Surrogate-model predictions

[ML-predicted r2SCAN+rVV10] orthorhombic ZnSiN₂(010) with a 413 MAX phase AlTi₄N₃(0001) overlayer (remark: this method failed a lab check: work of separation): interfacial work of separation = 3.8 J/m²
[ML-predicted r2SCAN+rVV10] P6/mmm YB2(10-11) on Cmcm ScGe(001): interfacial work of separation = 1.9 J/m²